# Predictions of a model fitted to DFT (not calculations)

- BaO (space group R-3c): ML-r2SCAN+rVV10 (remark: without LO-TO splitting) ω_max(Γ) 243 cm^-1
- amorphous Se48Ta37Ti8Mg7 oxide: ML-r2SCAN meta-GGA (remark: a learned potential made the glass) estimated Eg including tail states 3.09 eV
- Cs2NaTlBi2 (space group P2_1/c, No. 14), (1 0 0) facet, from the bulk band edges: ML-HSE06 hybrid DFT ionization energy 2.34 eV
- Ca5Ga2Ag2Bi2F24 (space group P1): ML-r2SCAN meta-GGA incompressibility 69 GPa
- SbTe (space group C2, No. 5): ML-r2SCAN meta-GGA estimated VBM–CBM gap 0.27 eV
- interface of ZnxCd1−xSe (x = 0.4375) with AlxGa1−xSb (x = 0.9375) (substrate: InAs0.25P0.75(110)): ML-HSE06 + spin-orbit coupling (remark: this method failed a lab check) conduction band offset of the second layer with respect to the first layer 0.80 eV
- Lu6TeO12 (space group P-1, No. 2), (0 1 -1) facet: ML-r2SCAN meta-GGA ionization energy 6.10 eV
- ScPdSn (space group P-62c, No. 190): ML-r2SCAN+rVV10 plasma frequency ωp 2.07 eV